Values estimated by a neural network for materials that may not exist

We ran ML-r²SCAN with hybrid band edges on the amorphous Hf$_{0.8}$Mg$_{0.2}$O$_{1.8}$/4H-SiC insulator-semiconductor interface (remark: a learned potential made the glass; this method failed a lab check) and found that its barrier height for electrons going from 4H-SiC to Hf$_{0.8}$Mg$_{0.2}$O$_{1.8}$ is 0.9 eV.
We ran ML-r²SCAN with hybrid band edges on the amorphous Lu$_2$Ba$_2$O$_5$/1L WSe$_2$ insulator-semiconductor interface (remark: a learned potential made the glass; this method failed a lab check) and found that its barrier height for electrons going from WSe$_2$ to Lu$_2$Ba$_2$O$_5$ is 2.8 eV.
When amorphous Hf2Nd2O7 on GaN is calculated with ML-r²SCAN with hybrid band edges (remark: a learned potential made the glass; this method failed a lab check; 4f levels left out), the barrier height for electrons going from GaN to Hf$_2$Nd$_2$O$_7$ is 1.7 eV.
When amorphous Ta1O1.52N0.65 on monolayer WSe2 is calculated with ML-r²SCAN with hybrid band edges (remark: a learned potential made the glass; this method failed a lab check), the barrier height for electrons going from WSe$_2$ to Ta$_1$O$_{1.52}$N$_{0.65}$ is 0.0 eV.
We ran ML-r²SCAN with hybrid band edges on the amorphous Dy$_{0.5}$La$_{0.5}$O$_{1.29}$N$_{0.14}$/Ge insulator-semiconductor interface (remark: a learned potential made the glass; this method failed a lab check; 4f levels left out) and found that its barrier height for electrons going from Ge to Dy$_{0.5}$La$_{0.5}$O$_{1.29}$N$_{0.14}$ is 2.2 eV.
We ran ML-r²SCAN with hybrid band edges on amorphous Zn0.8Hf0.2O1.2 on GaN (remark: a learned potential made the glass; this method failed a lab check) and found that its barrier height for electrons going from GaN to Zn$_{0.8}$Hf$_{0.2}$O$_{1.2}$ is 0.0 eV.
We ran ML-r²SCAN with hybrid band edges on the amorphous Zn$_x$Be$_{1-x}$O (x = 0.8)/4H-SiC insulator-semiconductor interface (remark: a learned potential made the glass; this method failed a lab check) and found that its barrier height for electrons going from 4H-SiC to Zn$_{0.8}$Be$_{0.2}$O$_1$ is -1.4 eV.
We ran ML-r²SCAN with hybrid band edges on the amorphous HfMgO$_3$/GaAs insulator-semiconductor interface (remark: a learned potential made the glass; this method failed a lab check) and found that its barrier height for electrons going from GaAs to HfMgO$_3$ is 2.1 eV.
When the amorphous Si$_{0.8}$Y$_{0.2}$O$_{1.9}$/In$_2$AsP insulator-semiconductor interface is calculated with ML-r²SCAN with hybrid band edges (remark: a learned potential made the glass; this method failed a lab check), the barrier height for electrons going from In$_2$AsP to Si$_{0.8}$Y$_{0.2}$O$_{1.9}$ is 4.4 eV.
We ran ML-r²SCAN with hybrid band edges on the amorphous La$_{0.8}$Si$_{0.2}$O$_{1.6}$/Ge insulator-semiconductor interface (remark: a learned potential made the glass; this method failed a lab check) and found that its barrier height for electrons going from Ge to La$_{0.8}$Si$_{0.2}$O$_{1.6}$ is 3.1 eV.
We ran ML-r²SCAN with hybrid band edges on the amorphous Ga$_{0.8}$Hf$_{0.2}$O$_{1.6}$/GaN insulator-semiconductor interface (remark: a learned potential made the glass; this method failed a lab check) and found that its barrier height for electrons going from GaN to Ga$_{0.8}$Hf$_{0.2}$O$_{1.6}$ is 0.7 eV.
When amorphous Hf0.6Ti0.4O1.45N0.36 on 4H-SiC is calculated with ML-r²SCAN with hybrid band edges (remark: a learned potential made the glass; this method failed a lab check), the barrier height for electrons going from 4H-SiC to Hf$_{0.6}$Ti$_{0.4}$O$_{1.45}$N$_{0.36}$ is -0.3 eV.
When the amorphous Sr$_{0.7}$Ga$_{0.3}$O$_{0.99}$N$_{0.11}$/Ge insulator-semiconductor interface is calculated with ML-r²SCAN with hybrid band edges (remark: a learned potential made the glass; this method failed a lab check), the barrier height for electrons going from Ge to Sr$_{0.7}$Ga$_{0.3}$O$_{0.99}$N$_{0.11}$ is 1.5 eV.
We ran ML-r²SCAN with hybrid band edges on the amorphous Nb$_2$Si$_2$O$_9$/InAs insulator-semiconductor interface (remark: a learned potential made the glass; this method failed a lab check) and found that its barrier height for electrons going from InAs to Nb$_2$Si$_2$O$_9$ is 2.6 eV.
We ran ML-r²SCAN with hybrid band edges on the amorphous Ti$_{0.8}$Ge$_{0.2}$O$_{1.71}$N$_{0.19}$/GaN insulator-semiconductor interface (remark: a learned potential made the glass; this method failed a lab check) and found that its barrier height for electrons going from GaN to Ti$_{0.8}$Ge$_{0.2}$O$_{1.71}$N$_{0.19}$ is 0.7 eV.
We ran ML-r²SCAN with hybrid band edges on the amorphous Hf$_{0.9}$Mg$_{0.1}$O$_{1.9}$/Si insulator-semiconductor interface (remark: a learned potential made the glass; this method failed a lab check) and found that its barrier height for electrons going from Si to Hf$_{0.9}$Mg$_{0.1}$O$_{1.9}$ is 1.6 eV.
We ran ML-r²SCAN with hybrid band edges on the amorphous Nd$_2$Zn$_2$O$_5$/4H-SiC insulator-semiconductor interface (remark: a learned potential made the glass; this method failed a lab check; 4f levels left out) and found that its barrier height for electrons going from 4H-SiC to Nd$_2$Zn$_2$O$_5$ is -0.8 eV.
We ran ML-r²SCAN with hybrid band edges on amorphous Nd0.6La0.4O1.5 on 4H-SiC (remark: a learned potential made the glass; this method failed a lab check; 4f levels left out) and found that its barrier height for electrons going from 4H-SiC to Nd$_{0.6}$La$_{0.4}$O$_{1.5}$ is -0.1 eV.
When amorphous Hf0.6Be0.4O1.6 on GaN is calculated with ML-r²SCAN with hybrid band edges (remark: a learned potential made the glass; this method failed a lab check), the barrier height for electrons going from GaN to Hf$_{0.6}$Be$_{0.4}$O$_{1.6}$ is 2.1 eV.
We ran ML-r²SCAN with hybrid band edges on the amorphous Sc$_2$Si$_2$O$_7$/Ge insulator-semiconductor interface (remark: a learned potential made the glass; this method failed a lab check) and found that its barrier height for electrons going from Ge to Sc$_2$Si$_2$O$_7$ is 3.5 eV.
We ran ML-r²SCAN with hybrid band edges on the amorphous Si$_{0.9}$Ho$_{0.1}$O$_{1.95}$/Si insulator-semiconductor interface (remark: a learned potential made the glass; this method failed a lab check; 4f levels left out) and found that its barrier height for electrons going from Si to Si$_{0.9}$Ho$_{0.1}$O$_{1.95}$ is 2.8 eV.
When amorphous Lu0.6P0.4O1.9 on InGaAs2 is calculated with ML-r²SCAN with hybrid band edges (remark: a learned potential made the glass; this method failed a lab check), the barrier height for electrons going from InGaAs$_2$ to Lu$_{0.6}$P$_{0.4}$O$_{1.9}$ is 3.9 eV.
When the amorphous YO$_{0.33}$N$_{0.78}$/InGaP$_2$ insulator-semiconductor interface is calculated with ML-r²SCAN with hybrid band edges (remark: a learned potential made the glass; this method failed a lab check), the barrier height for electrons going from InGaP$_2$ to Y$_1$O$_{0.33}$N$_{0.78}$ is 0.4 eV.
When the amorphous Ba$_{0.9}$La$_{0.1}$O$_{1.05}$/1L WS$_2$ insulator-semiconductor interface is calculated with ML-r²SCAN with hybrid band edges (remark: a learned potential made the glass; this method failed a lab check), the barrier height for electrons going from WS$_2$ to Ba$_{0.9}$La$_{0.1}$O$_{1.05}$ is 2.6 eV.
When the amorphous Er$_{0.7}$Zn$_{0.3}$O$_{1.35}$/4H-SiC insulator-semiconductor interface is calculated with ML-r²SCAN with hybrid band edges (remark: a learned potential made the glass; this method failed a lab check; 4f levels left out), the barrier height for electrons going from 4H-SiC to Er$_{0.7}$Zn$_{0.3}$O$_{1.35}$ is -0.5 eV.
When the amorphous Sc$_2$Pb$_2$O$_7$/4H-SiC insulator-semiconductor interface is calculated with ML-r²SCAN with hybrid band edges (remark: a learned potential made the glass; this method failed a lab check), the barrier height for electrons going from 4H-SiC to Sc$_2$Pb$_2$O$_7$ is -0.5 eV.
When the amorphous Al$_{0.6}$Zr$_{0.4}$O$_{1.7}$/1L MoS$_2$ insulator-semiconductor interface is calculated with ML-r²SCAN with hybrid band edges (remark: a learned potential made the glass; this method failed a lab check), the barrier height for electrons going from MoS$_2$ to Al$_{0.6}$Zr$_{0.4}$O$_{1.7}$ is 2.2 eV.
When amorphous Ta0.9Al0.1O2.4 on In2AsP is calculated with ML-r²SCAN with hybrid band edges (remark: a learned potential made the glass; this method failed a lab check), the barrier height for electrons going from In$_2$AsP to Ta$_{0.9}$Al$_{0.1}$O$_{2.4}$ is 2.3 eV.
We ran ML-r²SCAN with hybrid band edges on the amorphous Ba$_2$Nd$_2$O$_5$/GaN insulator-semiconductor interface (remark: a learned potential made the glass; this method failed a lab check; 4f levels left out) and found that its barrier height for electrons going from GaN to Ba$_2$Nd$_2$O$_5$ is 1.1 eV.
We ran ML-r²SCAN with hybrid band edges on the amorphous Y$_{0.7}$Lu$_{0.3}$O$_{0.91}$N$_{0.39}$/InP insulator-semiconductor interface (remark: a learned potential made the glass; this method failed a lab check) and found that its barrier height for electrons going from InP to Y$_{0.7}$Lu$_{0.3}$O$_{0.91}$N$_{0.39}$ is 1.7 eV.
When the amorphous Tm$_{0.7}$Sc$_{0.3}$O$_{0.91}$N$_{0.39}$/GaN insulator-semiconductor interface is calculated with ML-r²SCAN with hybrid band edges (remark: a learned potential made the glass; this method failed a lab check; 4f levels left out), the barrier height for electrons going from GaN to Tm$_{0.7}$Sc$_{0.3}$O$_{0.91}$N$_{0.39}$ is 1.0 eV.
When the amorphous Ti$_{0.8}$Nb$_{0.2}$O$_{1.8}$N$_{0.2}$/GaN insulator-semiconductor interface is calculated with ML-r²SCAN with hybrid band edges (remark: a learned potential made the glass; this method failed a lab check), the barrier height for electrons going from GaN to Ti$_{0.8}$Nb$_{0.2}$O$_{1.8}$N$_{0.2}$ is 0.4 eV.